Surrogate-model predictions

Within ML-predicted r2SCAN+rVV10, the fcc Al(100)/tetragonal FePt(001) interface is found to have a work per unit area to separate the interface into two free surfaces of 5.6 J/m².

Within ML-predicted r2SCAN+rVV10, the cubic SrPd2(111)/cubic Ge(110) interface (remark: this method failed a lab check: work of separation) is found to have a work per unit area to separate the interface into two free surfaces of 1.99 J/m².

the La(001)/Ga2O3(010) (β-gallia structure) interface was studied in ML-predicted r2SCAN+rVV10 (remark: this method failed a lab check: a work of adhesion's change between two substrates), where its reversible work per unit area to separate the interface into two free surfaces equals 3.2 J/m².

the La(001)/Si-terminated La2SiO5(010) (X1 oxyorthosilicate type) interface was studied in ML-predicted r2SCAN+rVV10 (remark: this method failed a lab check: a work of adhesion's change between two substrates), where its reversible work per unit area to separate the interface into two free surfaces equals 1.16 J/m².

R-3m GeSb2Te4(0001) on Fm-3m CaF2(110) was studied in ML-predicted r2SCAN+rVV10, where its work per unit area to separate the interface into two free surfaces equals 0.26 J/m².

Within ML-predicted r2SCAN+rVV10, the bcc Mo(111)/hexagonal NbSe2(0001) interface is found to have a work per unit area to separate the interface into two free surfaces of 2.26 J/m².

Pm-3m CoAl(110) on Fm-3m Li2Se(110) was studied in ML-predicted r2SCAN+rVV10 (remark: this method failed a lab check: work of separation), where its work per unit area to separate the interface into two free surfaces equals 0.96 J/m².

the orthorhombic CrB(021)/SiO2(101) (I-42d) interface was studied in ML-predicted r2SCAN+rVV10 (remark: this method failed a lab check: work of separation), where its work per unit area to separate the interface into two free surfaces equals 2.44 J/m².

the rhombohedral RbHoSe2(0001)/α-GaGeTe(0001) interface was studied in ML-predicted r2SCAN+rVV10, where its work per unit area to separate the interface into two free surfaces equals 0.23 J/m².

Within ML-predicted r2SCAN+rVV10, the NaTl-type LiGa(100)/rhombohedral MoB2(10-14) interface is found to have a work per unit area to separate the interface into two free surfaces of 2.24 J/m².

Within ML-predicted r2SCAN+rVV10, the hexagonal Pr(0001)/cubic LaCd(111) interface is found to have a work per unit area to separate the interface into two free surfaces of 1.74 J/m².

Within ML-predicted r2SCAN+rVV10, the rhombohedral AlF3(01-12)/tetragonal Sr2TiO4(110) interface is found to have a work per unit area to separate the interface into two free surfaces of 1.13 J/m².

Within ML-predicted r2SCAN+rVV10, the Ir(111)/IrO2(110) (rutile type) interface (remark: this method has passed no lab check, and failed one on pairs that react) is found to have a reversible work per unit area to separate the interface into two free surfaces of 2.35 J/m².

Within ML-predicted r2SCAN+rVV10, Cu(111) on LaOCl(001) (matlockite structure) (remark: this method failed a lab check: a work of adhesion's change between two substrates) is found to have a reversible work per unit area to separate the interface into two free surfaces of 0.5 J/m².

Within ML-predicted r2SCAN+rVV10, the fcc Pb(100)/orthorhombic InVO4(011) interface (remark: this method failed a lab check: work of separation) is found to have a work per unit area to separate the interface into two free surfaces of 0.64 J/m².

the orthorhombic Cr3C2(001)/L12 VIr3(110) interface was studied in ML-predicted r2SCAN+rVV10, where its work per unit area to separate the interface into two free surfaces equals 5.53 J/m².

the tetragonal Sn(101)/cubic ZnGa2O4(111) interface was studied in ML-predicted r2SCAN+rVV10 (remark: this method failed a lab check: work of separation), where its work per unit area to separate the interface into two free surfaces equals 1.98 J/m².

Within ML-predicted r2SCAN+rVV10, the Ir(111)/Si-terminated V3Si(111) (A15 type) interface (remark: this method has passed no lab check, and failed one on pairs that react) is found to have a reversible work per unit area to separate the interface into two free surfaces of 5.02 J/m².

the tetragonal AgLaOS(001)/rhombohedral Ba3As2O8(0001) interface was studied in ML-predicted r2SCAN+rVV10, where its work per unit area to separate the interface into two free surfaces equals 0.77 J/m².

Within ML-predicted r2SCAN+rVV10, the antifluorite Na2O(110)/orthorhombic Sr2Nb2O7(010) interface is found to have a work per unit area to separate the interface into two free surfaces of 1.35 J/m².

Within ML-predicted r2SCAN+rVV10, the hexagonal Ti(10-10)/tetragonal SrCu2O2(100) interface (remark: this method failed a lab check: work of separation) is found to have a work per unit area to separate the interface into two free surfaces of 3.09 J/m².

Within ML-predicted r2SCAN+rVV10, the rock-salt ThP(100)/orthorhombic Ta5B6(111) interface is found to have a work per unit area to separate the interface into two free surfaces of 2.6 J/m².

Within ML-predicted r2SCAN+rVV10, the cubic Nb3Al2C(100)/B2 TiRe(100) interface is found to have a work per unit area to separate the interface into two free surfaces of 6.49 J/m².

P42/mnm ZnF2(100) on P-4m2 Si3Ge(112) [diamond structure (110)] was studied in ML-predicted r2SCAN+rVV10, where its work per unit area to separate the interface into two free surfaces equals 1.67 J/m².

Within ML-predicted r2SCAN+rVV10, the orthorhombic SrSn(010)/tetragonal TiAl3(101) interface is found to have a work per unit area to separate the interface into two free surfaces of 1.11 J/m².

Within ML-predicted r2SCAN+rVV10, the L12 VIr3(111)/AuCu3-type TmIn3(111) interface is found to have a work per unit area to separate the interface into two free surfaces of 3.46 J/m².

Pnma BaH2(001) on I4/mmm Ba2ZnN2(101) was studied in ML-predicted r2SCAN+rVV10, where its work per unit area to separate the interface into two free surfaces equals 1.19 J/m².

F-43m ZnTe(110) on Ima2 Sr2In2O5(100) was studied in ML-predicted r2SCAN+rVV10, where its work per unit area to separate the interface into two free surfaces equals 1.68 J/m².

the monoclinic MoO2(010)/monoclinic Ta2O5(100) interface was studied in ML-predicted r2SCAN+rVV10 (remark: this method failed a lab check: work of separation), where its work per unit area to separate the interface into two free surfaces equals 1.24 J/m².

Within ML-predicted r2SCAN+rVV10, the cubic PbTe(100)/orthorhombic BiVO4(010) interface is found to have a work per unit area to separate the interface into two free surfaces of 0.38 J/m².

Within ML-predicted r2SCAN+rVV10, the tetragonal Mo5Si3(101)/tetragonal NbPd3(112) interface is found to have a work per unit area to separate the interface into two free surfaces of 4.18 J/m².

the tetragonal Mo3B2(100)/B2 HoMg(110) interface was studied in ML-predicted r2SCAN+rVV10, where its work per unit area to separate the interface into two free surfaces equals 3.56 J/m².